Estimates, from a fitted model

Columns: ML-estimated Debye temperature [K]; ML-estimated polycrystalline shear modulus [GPa]; ML-estimated Young's modulus [GPa]
MgBiCu: 226, 30.8, 78
Ni0.37Co0.63: 457, 82, 217
Yb3Ga4Rh4: 232, 39.8, 109
CaBi2Pd5: 177, 25.6, 72
ErSi4Pd: 413, 61, 156
AlH9C2N: 342, 6.7, 17.0
LiCu6Si6: 442, 58, 149
Pt4Re2Se8: 186, 27.1, 69
FeAs0.01Ge0.99: 396, 66, 173
Fe1.94Ni0.7GeTe2: 223, 26.3, 69
Ho3AgS: 223, 33.4, 88
Ce3InC0.7005Mg0.2335N0.025: 197, 28.0, 71
K2Pd3S4: 183, 10.2, 26.6
TmInPt2: 210, 42.1, 119
Ba2RuS4: 231, 21.1, 55
ZnAg2O2: 215, 21.8, 59